Machine-learning estimates, not calculations

3C-SiC, Ge on the Si site next to Zn replacing a C atom by ML-predicted HSE06 -> complex binding energy for total charge +2 0.16 eV
monoclinic HfO2, arsenic in place of one hafnium atom next to beryllium substituting for hafnium by estimated HSE06 -> binding energy (Fermi level at mid-gap) 0.97 eV